Surrogate-model predictions

1. monoclinic HfO2, Hf_O-Zr_Hf complex: surrogate HSE06 (remark: shallow levels aren't counted) ε(+2/+1) above the valence band maximum 3.61 eV
2. SiC (P63mc), Co substituting C and migrating via a C vacancy [+1], 4H: surrogate HSE06 migration barrier 4.84 eV
3. sapphire (Al₂O₃), sulfur substituting for oxygen paired with a vanadium interstitial: surrogate HSE binding energy (energy cost of separating the pair) for (S_O–vanadiumᵢ)••• formed from S_O× + vanadiumᵢ••• 0.64 eV
4. wurtzite ZnO (P63mc), In occupying one Zn site paired with the Ti_Zn substitutional defect at nearest-neighbour distance: estimated HSE06 complex binding energy, In_Zn(+1) + Ti_Zn(+2) → In_Zn–Ti_Zn(+3) -0.88 eV
5. α-quartz SiO2, complex of substitutional Be on the Si sublattice and a Sc atom occupying a Si site: ML-HSE06 (remark: shallow levels aren't counted) transition level above valence band (0/-1) 2.15 eV
6. diamond cubic Si (Fd-3m), 1NN complex of an interstitial Cu atom with one O atom in an interstitial position: ML-HSE06 binding energy in the neutral charge state 0.24 eV
7. ZrO2, interstitial Sb, q = +5, tetragonal: ML-estimated HSE06 kinetic barrier to long-range diffusion 2.91 eV
8. InGaZnO4 (P2/m), Br_O-V_Zn complex, an ordered alloy: ML-estimated HSE06 association energy for Br_O(+1) + v_Zn(0) → Br_O–v_Zn(+1) 2.6 eV